Note: every value here is a machine-learned estimate of the named method's result; none was calculated or measured. Some random noise has been added.

For substitutional Bi on the P site paired with the Ta-on-In substitution at nearest-neighbour distance in zinc-blende InP, surrogate HSE06 gives the association energy (energy released on pairing, with all species neutral) as 0.31 eV.
The surrogate r2SCAN functional places the dopant segregation energy (positive if the dopant prefers the semiconductor interior to every interface site) for the Ta3Sn/Si(110) interface with Co at an interstitial site (remark: an idealized interface) at -3.1 eV.
Within the surrogate r2SCAN+rVV10 approximation, the relaxed film-substrate work of separation for the Bi(0001)/fluorite-type CoSi2(111) interface with 8.2 atoms/nm² of O (remark: this method has passed no lab check, and failed one on pairs that react) takes the value 0.2 J/m2.
The surrogate r2SCAN data give the solute segregation energy (energy with the dopant at its preferred interface site less that with it in the semiconductor) for one Bi atom in place of a host Si atom placed at the TaCr2-on-Si(111) interface (remark: an idealized interface) as -0.84 eV.
According to surrogate r2SCAN, the relaxed separation work for Ir(111)/antifluorite-type Na2O(111) with 1.3e15 P atoms per square centimetre between film and substrate (remark: not checked against measurements) equals about 0.77 J/m².
What does surrogate HSE06 give for the pair binding energy of the 1NN complex of an extra Nb atom between lattice sites with Mo on the Cd sublattice in zinc-blende CdTe (remark: all defects neutral)? about 2.5 eV.
The table lists the surrogate r2SCAN+rVV10 work of separation after relaxation for Ru(0001) deposited over 7.4 atoms/nm² of C on MoO2(-101) (tugarinovite structure) (remark: this method has passed no lab check, and failed one on pairs that react) as 1.74 J/m².
For B at a site normally held by Ge adjacent to the Ag interstitial in germanium (remark: all defects neutral), the pair binding energy at the surrogate HSE06 level of theory is about 0.3 eV.
Next is Au(111) on C49-type TiSi2(010) with 1.1e15 atoms/cm² of Cl trapped beneath the film (remark: this method has passed no lab check, and failed one on pairs that react), where surrogate r2SCAN+rVV10 puts the relaxed interfacial work of separation at about 0.31 J/m2.
[surrogate r2SCAN] The relaxed work of separation (impurity left on the energetically preferred surface) for Cd(0001) on tetragonal zirconia-type HfO2(001) with 7.9 atoms/nm² of C trapped beneath the film (remark: not checked against measurements) is about 0.13 J/m2.
Within the surrogate r2SCAN approximation, the bulk-to-interface segregation energy for Sn at a site normally held by Ge at an interface site in the Hf5Ge3/Ge(111) stack (remark: an idealized interface) takes the value about 0.1 eV.
The short answer is that the surrogate r2SCAN segregation energy (dopant energy at the best interface site minus that inside the semiconductor) for P on a host lattice site where Mo3Ge (A15) meets Si(111) (remark: an idealized interface) is -1.2 eV.
